| Formula | Space group | Case | Theory | Remark | Result |
|---|---|---|---|---|---|
| amorphous Al67Co22B5P6 | - | - | ML-r²SCAN | a learned potential made the glass | mass per unit volume 4.06 g cm⁻³ |
| MnTi2Mo14S31 | P1 | (010) surface | ML-RPBE | - | ΔE_C (RPBE) 3.50 eV |